Estimates, from a fitted model

# ML-estimated refractive index; ML-estimated shear modulus μ [GPa]
B3F13Ti | 1.4 11
Ca0.35Sr0.3135Au0.0165Ba0.32F2 (Fm-3m) | 1.4 30
Sn0.8645Pb0.0455Mg0.04Mn0.03Fe0.04Al1.99O4 | 1.9 46
O7Pd2Sc2 | 2.9 100
NaMnAg2C3O7 | 1.8 21
CrF6Fe | 1.6 37
CoH3C6O6 | 1.6 11
B2MgO6Pt | 2.1 90
INd3S6Si | 2.5 27
Zn0.15Ba0.85Lu2O4 | 2.0 69
Ag6Mg2Pb4MoO16 | 2.4 25
GaBiCl6 | 1.9 7.5
LuNaO6Si2 | 1.7 58
CsAg3IF5 | 1.8 9
Zr0.063Mg0.063Al0.8478Ga0.0262N | 2.2 100
FeCr2S3.99Cl0.01 | 3.2 39